# A fitted model's guesses for known or invented materials

Crystal; Functional; Shortest distance across [Å]
Fm-3m SnF3(100) on I41/amd WB(112), fit 2; ML-r2SCAN+rVV10; 2.05
P2/c YTaO4(001) on top of R-3 ZnGeO3(0001); ML-r2SCAN+rVV10; 1.99
Pbcn W2C(010) on top of Im-3m W(110); ML-r2SCAN+rVV10; 2.09
Im-3m Na(100) on top of P4/nmm Ba2OTe(001); ML-r2SCAN+rVV10; 3.21
P6222 TaGe2(0001) on top of Fm-3m GeTe(111); ML-r2SCAN+rVV10; 2.55
Fm-3m CaF2(110) on top of R-3m GeSb2Te4(0001); ML-r2SCAN+rVV10; 3.26
Pm-3m ScPd3(111) on top of P63/mmc MoSe2(0001); ML-r2SCAN+rVV10; 2.54
C2/m In2Si2O7(110) on top of P21/m ZrS3(001); ML-r2SCAN+rVV10; 2.89
Pm-3n Mo3Si(110) on top of P41212 TeO2(110); ML-r2SCAN+rVV10; 1.90
Fd-3m LaPt2(111) on top of Fd-3m ZnGa2O4(100); ML-r2SCAN+rVV10; 2.27
Fm-3m Au(110) on top of P63/mmc Ru(0001); ML-r2SCAN+rVV10; 2.66
I4/m Hf5Te4(100) on Pnma Ca2Ge(011); ML-r2SCAN+rVV10; 2.83
P63/mmc Ti3Al(10-10) on top of Pnma GeSe(100); ML-r2SCAN+rVV10; 2.45
P63/mcm Ti5Si3(10-10) on top of Fm-3m CaS(100); ML-r2SCAN+rVV10; 2.54
Pa-3 FeS2(100) on top of I-42m Cu2ZnGeSe4(103); ML-r2SCAN+rVV10; 2.22
P4/nmm LaCuOS(102) on top of Im-3m V(110), lattice match 2; ML-r2SCAN+rVV10; 1.97